According to ML-hybrid DFT (HSE06), the (100) surface of C12H6O4·2H2O [P-1] (from the bulk band edges) has an ionization potential of 6.3 eV.
According to ML-DFT (r2SCAN), the (010) face of monoclinic O₇PaSbZn₂ [#8] (from the bulk band edges) has an ionization potential of 6.8 eV.
At the ML-hybrid DFT (HSE06) level, the (10-1) surface of CuSb2F8 [C2/m] (from the bulk band edges) shows an ionization potential of 8.3 eV.
At the ML-DFT (r2SCAN) level, the (010) face of orthorhombic Ca₃O₄Zn [#31] (from the bulk band edges) shows an ionization potential of 4.3 eV.
At the ML-DFT (r2SCAN) level, the (011) face of monoclinic BaO₃Si [#11] (from the bulk band edges) shows an ionization potential of 4.9 eV.
According to ML-hybrid DFT (HSE06), the (103) face of tetragonal Ac₂O₂Te [#139] (from the bulk band edges) has an ionization potential of 4.4 eV.
At the ML-hybrid DFT (HSE06) level, the (110) face of tetragonal Bi₂O₄Sr [#135] (from the bulk band edges) shows an ionization potential of 5.9 eV.
At the ML-DFT (r2SCAN) level, the (201) surface of Ba2RhTaO6 [Pnma] (from the bulk band edges) shows an ionization potential of 4.5 eV.
According to ML-DFT (r2SCAN), the (011̄) face of triclinic C₂₄H₂₈Co₂ [#2] (from the bulk band edges) has an ionization potential of 3.9 eV.
At the ML-hybrid DFT (HSE06) level, the (111̄) face of monoclinic O₈TeWZr [#15] (from the bulk band edges) shows an ionization potential of 8.9 eV.
According to ML-DFT (r2SCAN), the (010) face of orthorhombic Al₂As₅BiIn₂ [#44] (from the bulk band edges) has an ionization potential of 4.8 eV.
According to ML-hybrid DFT (HSE06), the (100) face of tetragonal Ca₄In₃O₂₆V₇ [#141] (from the bulk band edges) has an ionization potential of 8.5 eV.
At the ML-hybrid DFT (HSE06) level, the (0001) face of rhombohedral MgS₂Zn [#160] (from the bulk band edges) shows an ionization potential of 6.8 eV.
At the ML-hybrid DFT (HSE06) level, the (0001) face of hexagonal O₉Ru₂Sr₃Zn [#194] (from the bulk band edges) shows an ionization potential of 5.8 eV.
At the ML-DFT (r2SCAN) level, the (001) face of monoclinic MgRbScSe₃ [#11] (from the bulk band edges) shows an ionization potential of 4.4 eV.
At the ML-hybrid DFT (HSE06) level, the (112̄0) face of rhombohedral Cd₄S₃Se [#160] (from the bulk band edges) shows an ionization potential of 6.4 eV.
According to ML-r2SCAN+U, the (021) face of orthorhombic O₆Pt₃Sr [#65] (from the bulk band edges) has an ionization potential of 4.8 eV.
At the ML-hybrid DFT (HSE06) level, the (101) surface of K3AlP2 [P42/nmc] (from the bulk band edges) shows an ionization potential of 2.7 eV.
According to ML-r2SCAN+rVV10, the (112) face of tetragonal Cl₁₂Na₄SbTl [#141] (from the bulk band edges) has an ionization potential of 7.5 eV.
According to ML-DFT (r2SCAN), the (11̄0) face of triclinic Ce₆Hg₃O₄₄P₈Zn₉ [#2] (from the bulk band edges) has an ionization potential of 6.9 eV.
At the ML-hybrid DFT (HSE06) level, the (010) face of monoclinic GeMoO₄ [#15] (from the bulk band edges) shows an ionization potential of 6.9 eV.
At the ML-hybrid DFT (HSE06) level, the (10-13) surface of ZnGa2S4 [P-3m1] (from the bulk band edges) shows an ionization potential of 5.9 eV.
According to ML-DFT (r2SCAN), the (100) surface of SrCu(TeS3)2 [C2/c] (from the bulk band edges) has an ionization potential of 5.4 eV.
At the ML-r2SCAN+U level, the (110) surface of CaCoGe2O6 [C2/c] (from the bulk band edges) shows an ionization potential of 6.7 eV.